Estimated by a model fitted to DFT

ML-HSE06 gives a substitutional Ag dopant next to a substitutional As dopant in Si (remark: shallow levels aren't counted) a (0/−) defect level above the top of the valence band of 0.83 eV. ML-HSE06 predicts that a F atom occupying an O lattice site next to an I atom occupying an O lattice site in monoclinic HfO2 (remark: shallow levels aren't counted) has a (2+/0) defect level above the top of the valence band of 4.73 eV. ML-estimated HSE06 predicts that a Sn atom occupying a Si lattice site next to the Be interstitial in beta-Si3N4 (space group P63/m) has an E_bind for Sn_Si^{×} + Be_i^{••} → (Sn_Si–Be_i)^{••} (positive means attraction) of 0.2 eV. surrogate HSE06 predicts that Fe on Ga's site next to Mo on Ga's site in wurtzite GaN (space group P63mc) has an E_bind for Fe_Ga′ + Mo_Ga^{×} → (Fe_Ga–Mo_Ga)′ (positive means attraction) of 0.29 eV. surrogate HSE06 gives a P atom occupying a N lattice site next to the Li interstitial in sinoite (Si2N2O) an E_bind for neutral defects (positive means attraction) of 0.76 eV. ML-predicted HSE06 gives a Se atom occupying an O lattice site next to the Na interstitial in alpha-quartz SiO2 (remark: shallow levels aren't counted) a (+/−) defect level below the bottom of the conduction band of 1.59 eV. surrogate HSE06 predicts that interstitial W (W_i) diffusion in θ-Al2O3 (q=+6) has a migration barrier of 2.74 eV. ML-estimated HSE06 gives Nb on Ti's site next to S on O's site in anatase TiO2 (space group I41/amd) an E_bind for EF = Ev + Eg/2 (positive means attraction) of -0.42 eV.